Surrogate-model predictions

{"compound": "aluminum nitride", "system": "hydrogen in an interstitial position complexed with lithium in an interstitial position", "method": "ML-predicted HSE06", "binding energy (positive if they attract) (between neutral defects) [eV]": 4.19}
{"compound": "ordered Hf0.5Zr0.5O2", "space_group": "Pc", "system": "fluorine incorporated on the oxygen sublattice complexed with germanium incorporated on the zirconium sublattice, an ordered alloy", "method": "ML-HSE06", "binding energy (positive if they attract) (Fermi level at mid-gap) [eV]": 0.29}
{"compound": "gallium arsenide", "system": "lanthanum incorporated on the gallium sublattice complexed with vanadium in an interstitial position", "method": "ML-HSE06", "binding energy (positive if they attract) (between neutral defects) [eV]": 0.24}
{"compound": "4H-SiC", "space_group": "P63mc", "system": "Pt on C's site next to interstitial C", "method": "ML-estimated HSE06", "binding energy (positive if they attract) (Pt_C(-1) + C_i(-1) → Pt_C–C_i(-2)) [eV]": 2.16}